Compound, Space group, System, Theory, Remark, Ionization potential [eV]
(110) Cu₂HfO₄ surface, "P4₃22, tetragonal", from the bulk band edges, ML-r²SCAN, -, 5.5
(101) PrZnSbO surface, "P4/nmm, tetragonal", from the bulk band edges, ML-HSE, 4f levels left out, 3.6
(100) SrGa₂Br₆ surface, "P4₂/m, tetragonal", from the bulk band edges, ML-r2SCAN+rVV10, -, 7.0
(110) CsGe surface, "P-43n, cubic", from the bulk band edges, ML-r²SCAN, -, 2.2
La(SO4)I, P21/c, "(010) surface, from the bulk band edges", ML-r²SCAN, -, 6.8
(130) CuHfSb₂O₈ surface, "Cmmm, orthorhombic", from the bulk band edges, ML-r2SCAN+U, -, 7.1
WO₂(SeO₃), "P2₁/c, monoclinic", "(11-1) face, from the bulk band edges", ML-r²SCAN, -, 8.4
(10-1) GaAlS₃ surface, "P2₁, monoclinic", from the bulk band edges, ML-r2SCAN+rVV10, -, 6.7